# Properties predicted by machine learning

| Crystal | Functional | Remark | Electron barrier height [eV] |
|---|---|---|---|
| film of V4As3 on F-terminated diamond(111) | ML-r²SCAN with HSE06 band edges | this method failed a lab check | 0.8 |
| film of Er2Pt on Si(100) | ML-r²SCAN with HSE06 band edges | this method failed a lab check; 4f levels left out | 0.2 |
| PdBi2 on Si(111) | ML-r²SCAN with HSE06 band edges | this method failed a lab check | 0.6 |
| TiOs on c-BN(001) | ML-r²SCAN with HSE06 band edges | this method failed a lab check | 3.3 |
| film of Pt2Ga3 on Ga2AsSb(001) | ML-r²SCAN with HSE06 band edges | this method failed a lab check | 0.2 |
| film of TaIr3 on 4H-SiC(0001) | ML-r²SCAN with HSE06 band edges | this method failed a lab check | 1.9 |
| film of PtSn2 on 6H-SiC(0001) | ML-r²SCAN with HSE06 band edges | this method failed a lab check | 1.3 |
| film of AuCu on H-terminated diamond(100) | ML-r²SCAN with HSE06 band edges | this method failed a lab check | 4.9 |
| HfSi2 on AlGaN2(000-1) | ML-r²SCAN with HSE06 band edges | this method failed a lab check | 1.9 |
| film of RuSb on AlAs(001) | ML-r²SCAN with HSE06 band edges | this method failed a lab check | 1.0 |
| film of ScCo2 on GaN(0001) | ML-r²SCAN with HSE06 band edges | this method failed a lab check | 0.7 |
| film of PdSn3 on O-terminated diamond(100) | ML-r²SCAN with HSE06 band edges | this method failed a lab check | 3.4 |